- rhombohedral P$_9$H$_{14}$C$_9$N$_4$ in No. 146: ML-r2SCAN hole eff. mass 6.9 m₀
- AgMg(110) coating on TiSi-terminated Ti$_5$Si$_3$(10$\bar{1}$1): ML-r2SCAN+rVV10 (remark: this method failed a lab check) W$_{sep}$ 2.19 J/m²
- Mg6Hf2SeO5N4 in P-3m1: ML-r2SCAN shear modulus of elasticity 99 GPa
- monoclinic Ca$_8$GaMn$_8$Si$_7$O$_{32}$ in No. 8: ML-r2SCAN+U estimated electronic band gap 2.11 eV
- W(110) coating on zinc blende-structured SiC(110): ML-r2SCAN+rVV10 with HSE06 band edges n-type barrier height 0.52 eV
- tetragonal CaPb$_3$Zr$_4$O$_{12}$ in No. 82: ML-r2SCAN E$_f$ -2.92 eV atom⁻¹
- Sc2NiP2O9 in Pbcn: ML-r2SCANh optical dielectric constant 3.17
- cubic Bi$_4$Cu$_3$O$_{12}$ in No. 204: ML-r2SCAN Drude plasma frequency 2.30 eV